Rough figures, taken from calculations and perturbed at random

When Ca on Ga's site next to interstitial H in wurtzite GaN [P63mc] is calculated with approximate HSE06, the pairing energy (neutral defects, energy cost of separating the pair) is 4.11 eV.
When Ga on Al's site next to a vacancy of O in α-Al2O3 [R-3c] is calculated with approximate HSE06, the pairing energy (Fermi level in the middle of the gap, energy cost of separating the pair) is 1.3 eV.
When the C_O–V_O complex in alpha-quartz silicon dioxide [P3221, #154] is calculated with approximate HSE06 (remark: the host may rearrange around C_O–v_O(+4); C_O–v_O(+4) may not be converged), the pairing energy (C_O^{+2} + V_O^{+2} → (C_O-V_O)^{+4}, energy cost of separating the pair) is -2.22 eV.
We ran approximate HSE06 on S on O's site next to interstitial N in monoclinic HfO2 [P21/c] (remark: S_O–N_i(-1) can rearrange into a lower defect; S_O–N_i can rearrange into a lower defect; N_i can rearrange into a lower defect; a level of S_O–N_i may be missing) and found that its pairing energy (S_O^{0} + N_i^{-1} → (S_O-N_i)^{-1}, energy cost of separating the pair) is -0.23 eV.